Machine-learning estimates, not calculations

{"formula": "cubic LaSb(100)/cubic Rb2TeCl6(100)", "xc": "ML-estimated r2SCAN+rVV10", "remark": "this method failed a lab check: work of separation", "ideal work of separation [J/m^2]": 0.25}
{"formula": "cubic FeNi3(110)/hexagonal MgB2(10-10)", "xc": "ML-estimated r2SCAN+rVV10", "ideal work of separation [J/m^2]": 5.87}
{"formula": "tetragonal CuAu(110)/cubic La(111)", "xc": "ML-estimated r2SCAN+rVV10", "ideal work of separation [J/m^2]": 2.83}
{"formula": "cubic ScS(100)/tetragonal WSi2(001)", "xc": "ML-estimated r2SCAN+rVV10", "ideal work of separation [J/m^2]": 2}
{"formula": "cubic ScAs(100)/cubic Co(110)", "xc": "ML-estimated r2SCAN+rVV10", "ideal work of separation [J/m^2]": 2.26}
{"formula": "orthorhombic BaMgF4(010)/orthorhombic PrScO3(100)", "xc": "ML-estimated r2SCAN+rVV10", "ideal work of separation [J/m^2]": 0.98}
{"formula": "tetragonal BaTiO3(100)/orthorhombic BiCuS2(001)", "xc": "ML-estimated r2SCAN+rVV10", "ideal work of separation [J/m^2]": 0.63}
{"formula": "P63/mmc AuSn(10-11) on Im-3m K(111)", "xc": "ML-estimated r2SCAN+rVV10", "ideal work of separation [J/m^2]": 1.22}
{"formula": "hexagonal NiSb(10-11)/tetragonal BaTiO3(100)", "xc": "ML-estimated r2SCAN+rVV10", "remark": "this method failed a lab check: work of separation", "ideal work of separation [J/m^2]": 1.53}
{"formula": "cubic LaNi2(110)/hexagonal Ta5N6(10-10)", "xc": "ML-estimated r2SCAN+rVV10", "ideal work of separation [J/m^2]": 3.28}
{"formula": "hexagonal Er(0001)/trigonal BaMg2Sb2(0001)", "xc": "ML-estimated r2SCAN+rVV10", "remark": "this method failed a lab check: work of separation", "ideal work of separation [J/m^2]": 1.53}
{"formula": "Fm-3m Al(100) on P-6m2 NbN(10-12)", "xc": "ML-estimated r2SCAN+rVV10", "ideal work of separation [J/m^2]": 3.4}
{"formula": "Pnma ZrGe(010) on Pm-3n Nb3Te(110)", "xc": "ML-estimated r2SCAN+rVV10", "ideal work of separation [J/m^2]": 3.92}
{"formula": "cubic SrTl(110)/tetragonal Bi2O2Te(112)", "xc": "ML-estimated r2SCAN+rVV10", "remark": "this method failed a lab check: work of separation", "ideal work of separation [J/m^2]": 1.48}
{"formula": "R-3m KSmS2(10-14) on Fm-3m HfO2(110)", "xc": "ML-estimated r2SCAN+rVV10", "ideal work of separation [J/m^2]": 0.88}
{"formula": "orthorhombic BaPdS2(010)/tetragonal BaWO4(101)", "xc": "ML-estimated r2SCAN+rVV10", "ideal work of separation [J/m^2]": 0.93}